Q: What does ML-r²SCAN+U give for BaTeF (P-3)?
A: The formation energy is -2.79 eV atom⁻¹.

Task: estimate the ML-DFT-HSE06 result for Li₂YAlO₄ (P3₁21).
Answer: formation energy -2.91 eV atom⁻¹

Q: What does ML-r²SCAN+rVV10 give for CaAg₈Te₆ (R3̄)?
A: The formation energy is -0.25 eV atom⁻¹.

Task: estimate the ML-r²SCAN+rVV10 result for BaLa₄Te₅SeS₄ (C2).
Answer: formation energy -1.87 eV atom⁻¹

Q: What does ML-DFT-r2SCAN give for In₂WO₂ (R3̄m)?
A: The formation energy is -1.14 eV atom⁻¹.

Task: estimate the ML-DFT-r2SCAN result for Zr₄N₅ (I4).
Answer: formation energy -1.79 eV atom⁻¹

Task: estimate the ML-DFT-HSE06 result for ordered Cd₀.₂₅Mg₀.₇₅O (P4̄m2).
Answer: formation energy -2.26 eV atom⁻¹

Q: What does ML-r²SCAN+rVV10 give for CsSbSeS₅ (Pmn2₁)?
A: The formation energy is -0.42 eV atom⁻¹.